# ML estimates for known or invented materials (not simulated directly)

Cs5Ca4Al6Ge5 (space group Ccce), (110) surface; ML-RPBE; Cl adsorption energy (RPBE) -2.26 eV